| Compound | Theory | Remark | ΦBn [eV] |
|---|---|---|---|
| V2C on β-Ga2O3(001) | ML-r²SCAN with HSE06 band edges | this method failed a lab check | 0.1 |
| Zn on AlGaN2(0001) | ML-r²SCAN with HSE06 band edges | this method failed a lab check | 1.7 |